crystal	symmetry	method	predicted band gap [eV]
Ba3LiBi4O12	Fmm2	ML-r2SCAN meta-GGA	0.00